Calculated results with some random noise added

monoclinic ZrO2 (P21/c), La at a Zr site next to an O vacancy by approximate HSE06 -> energy of the 0/-1 transition above the valence band top 4.2 eV
MgO (Fm-3m), nearest-neighbour configuration of the Mg monovacancy and the Li_Mg substitutional defect by approximate HSE06 (remark: the host may rearrange around Li_Mg–v_Mg(+1)) -> location of ε(+1/0) above the valence band edge 0.34 eV
B4 ZnO, Cu-on-Zn substitution adjacent to substitutional Cl on the O site by approximate HSE06 -> binding energy associated with Cl_O(+1) + Cu_Zn(0) + e⁻ → Cl_O–Cu_Zn(0) 0.76 eV
β-Ga2O3, Ca_Ga substitutional defect as a nearest neighbour of the Fe_Ga substitutional defect by approximate HSE06 -> pair binding energy for a Fermi level at the conduction band's bottom -0.05 eV
InGaZnO4 (P2/m), W_In-H_i complex, an ordered alloy by approximate HSE06 -> fixed-charge binding energy (q = +3) -0.16 eV
GeO2, +2 state of Co_int, rutile, unpaired electrons: 1 by approximate r2SCAN (remark: By the program's test, r2SCAN's top is a crossing of two electronic states, and not a smooth saddle; If the spin changes on the way, to 3 unpaired electrons, the barrier in r2SCAN could be as low as 0.66 eV; If the spin changes on the way, to 3 unpaired electrons, the barrier in HSE06 could be as low as 0.41 eV) -> activation energy for migration (along [0 0 1]) 1.02 eV
monoclinic HfO2, Ta on the Hf sublattice with one Si atom in place of a host Hf atom as its nearest neighbour by approximate HSE06 -> binding energy associated with Si_Hf(+1) + Ta_Hf(+1) → Si_Hf–Ta_Hf(+2) 0.46 eV
h-BN (P63/mmc), C at a site normally held by N in the first coordination shell of a single Al atom replacing B by approximate HSE06 -> binding energy (positive if they attract) (between neutral defects) -0.19 eV